Machine-learning estimates, not calculations

orthorhombic Zr3AlN(010) on top of orthorhombic RuSb2(110) by surrogate r2SCAN+rVV10 (remark: this method failed a lab check: work of separation) -> work of separation 3.7 J/m²